A fitted model's guesses for real and hypothetical materials (not simulated directly)

With ML-r²SCAN, we obtain for the (110) surface of TiAg3 in I4/mmm a work function of 4.27 eV.